Within ML-DFT (r2SCAN), Li₃Nd₃Mo₂O₁₂ (Ia3̄d) is found to have an optical dielectric constant of 4.59.

GdBi2SbTeRuO12 (P-31c) was studied in ML-DFT (r2SCAN), where its optical dielectric constant equals 5.62.

In₃GaTeSeS₂ (P4̄) was studied in ML-DFT (r2SCAN), where its clamped-ion permittivity ε∞ computed with the r2SCAN functional equals 7.88.

BaCa3Ti4O12 (I4mm) was studied in ML-r²SCANh, where its optical dielectric constant equals 5.02.

Within ML-DFT (r2SCAN), Ba3TeO6 (P2/m) is found to have a clamped-ion permittivity ε∞ computed with the r2SCAN functional of 3.70.

Sn₂ReO₆ (P2₁/c) was studied in ML-DFT (r2SCAN), where its optical dielectric constant equals 5.87.

Within ML-hybrid DFT (HSE06), Rb₂OsO₅ (Pnma) is found to have an optical dielectric constant of 2.99.

TlRhS4 (P21/c) was studied in ML-DFT (r2SCAN), where its clamped-ion permittivity ε∞ computed with the r2SCAN functional equals 10.5.

Sr3Ge2O7 (P-1) was studied in ML-hybrid DFT (HSE06), where its optical dielectric constant equals 2.89.

Ca2RuF8 (C2/m) was studied in ML-DFT (r2SCAN), where its clamped-ion permittivity ε∞ computed with the r2SCAN functional equals 2.45.

Within ML-DFT (r2SCAN), Cu₂ZnGaAlTe₅ (P1) is found to have a clamped-ion permittivity ε∞ computed with the r2SCAN functional of 9.8.

Within ML-hybrid DFT (HSE06), NiGa2O4 (P21/c) is found to have an optical dielectric constant of 3.76.

Within ML-DFT (r2SCAN), CoAs₂O₆ (P3̄1m) is found to have a clamped-ion permittivity ε∞ computed with the r2SCAN functional of 4.17.

MgIn₄P₄Te (P3m1) was studied in ML-hybrid DFT (HSE06), where its optical dielectric constant equals 8.3.

Within ML-r²SCAN+U and HSE06, AlCrO₃ (Pnma) is found to have an optical dielectric constant of 4.14.

Within ML-r²SCAN+U, Fe3TaSb2O12 (Cmmm) is found to have an optical dielectric constant of 5.23.